Surrogate-model predictions.

ML-r²SCAN with HSE06 band edges predicts that YCu5 on CdTe(001) (remark: this method failed a lab check) has a barrier height ΦBn of 0.17 eV.

ML-r²SCAN with HSE06 band edges predicts that Fe5Ge3 on Ge(110) (remark: this method failed a lab check) has a barrier height ΦBn of 0.54 eV.

ML-r²SCAN with HSE06 band edges predicts that the interface between AuCu and AlGaN2 (000-1) (remark: this method failed a lab check) has a barrier height ΦBn of 3.12 eV.

ML-r²SCAN with HSE06 band edges gives MoIr on Ga2AsP(001) (remark: this method failed a lab check) a barrier height ΦBn of 1.01 eV.

ML-r²SCAN with HSE06 band edges predicts that PdSn on SiGe(110) (remark: this method failed a lab check) has a barrier height ΦBn of 0.78 eV.

ML-r²SCAN with HSE06 band edges predicts that the interface between Nb3Pt and InAlAs2 (001) (remark: this method failed a lab check) has a barrier height ΦBn of 0.56 eV.

ML-r²SCAN with HSE06 band edges predicts that the interface between Mo3S4 and Ge (110) (remark: this method failed a lab check) has a barrier height ΦBn of 0.49 eV.

ML-r²SCAN with HSE06 band edges gives the interface between TaB2 and Si (001) (remark: this method failed a lab check) a barrier height ΦBn of 0.44 eV.